{"formula": "NaFeI4 (2L)", "xc": "ML-r²SCAN+rVV10", "remark": "this method failed a lab check", "work of separation [J m⁻²]": 0.203}
{"formula": "bilayer Zr5P2Te4", "xc": "ML-r²SCAN+rVV10", "remark": "this method failed a lab check", "work of separation [J m⁻²]": 0.381}